Estimated by a model fitted to DFT

Formula & Space group & System & Functional & Result \\
\hline
silicon & - & interstitial W atoms, q = 0 & estimated r2SCAN & migration barrier 1.97 eV \\
4H-SiC & - & 0 state of P_int & ML-estimated HSE06 & migration barrier 1.65 eV \\
LaAlO3 & R-3c & N migration by the interstitial mechanism, rhombohedral, charge -1 & ML-estimated r2SCAN & migration enthalpy 1.28 eV \\
ZrO2 & P42/nmc & Pd_i^+1, tetragonal & ML-r2SCAN & migration barrier 1.57 eV \\
crystalline InGaZnO4, with Ga and Zn ordered in rows & - & Ba(i) with charge +2 & ML-r2SCAN & long-range migration barrier 1.49 eV \\
rutile TiO2 & - & +2 state of interstitially diffusing Hf & ML-estimated HSE06 & activation energy for migration 1.9 eV \\
Cu2O & Pn-3m & interstitial Mo in the +2 charge state, cuprite & estimated r2SCAN & migration barrier 0.83 eV \\
LiTaO3 & R3c & interstitial Be diffusion, rhombohedral, charge +2 & ML-predicted r2SCAN & migration barrier 1.2 eV \\